Formula	Functional	Remark	Unrelaxed W_sep [J m⁻²]
a-HfO2 covered by Ta3Cr	ML-r2SCAN meta-GGA	a learned potential made the glass	3.3
a-HfO2 covered by YNb	ML-r2SCAN meta-GGA	a learned potential made the glass	3.5
Fe3Ti on amorphous SiO2	ML-r2SCAN meta-GGA	a learned potential made the glass	2.3
crystalline OsCu on amorphous Al2O3 with 2 O/nm² between them	ML-r2SCAN meta-GGA	a learned potential made the glass	1.6
crystalline Hf3MoC4 on amorphous HfO2 with 2 O/nm² between them	ML-r2SCAN meta-GGA	a learned potential made the glass	3.7
a-Al2O3 covered by Zn3Au, with 2 interfacial O atoms per nm²	ML-r2SCAN meta-GGA	a learned potential made the glass	2.0
a-ZrO2 covered by Ca3Ti	ML-r2SCAN meta-GGA	a learned potential made the glass	3.7
Ti3Be on amorphous HfSiO4 with 7 O/nm² between them	ML-r2SCAN meta-GGA	a learned potential made the glass	2.1
a-ZrO2 covered by crystalline Nb3ScC4	ML-r2SCAN meta-GGA	a learned potential made the glass	2.1
LaPt on amorphous HfSiO4	ML-r2SCAN meta-GGA	a learned potential made the glass	2.0
a-HfSiO4 covered by Al3Hf, with 2 interfacial O atoms per nm²	ML-r2SCAN meta-GGA	a learned potential made the glass	1.6
Al3Mg on amorphous Al2O3 with 7 O/nm² between them	ML-r2SCAN meta-GGA	a learned potential made the glass	3.0
FeNb on amorphous ZrO2	ML-r2SCAN meta-GGA	a learned potential made the glass	3.2
HfAl on amorphous ZrO2	ML-r2SCAN meta-GGA	a learned potential made the glass	3.2
a-SiO2 covered by Ir3Ca	ML-r2SCAN meta-GGA	a learned potential made the glass	1.5
a-ZrO2 covered by crystalline Ta3AlN4	ML-r2SCAN meta-GGA	a learned potential made the glass	2.3
CaCd on amorphous Al2O3	ML-r2SCAN meta-GGA	a learned potential made the glass	2.3
largely disordered PtTi on amorphous Al2O3 with 4.5 O/nm² between them	ML-r2SCAN meta-GGA	a learned potential made the glass	3.2
crystalline Pt3HfN4 on amorphous HfO2	ML-r2SCAN meta-GGA	a learned potential made the glass	2.0
a-ZrO2 covered by GaW, with 4.5 interfacial O atoms per nm²	ML-r2SCAN meta-GGA	a learned potential made the glass	2.6
a-Al2O3 covered by crystalline HfW	ML-r2SCAN meta-GGA	a learned potential made the glass	3.9
FeTi on amorphous ZrO2	ML-r2SCAN meta-GGA	a learned potential made the glass	3.9
a-HfO2 covered by Ni3Nb	ML-r2SCAN meta-GGA	a learned potential made the glass	2.3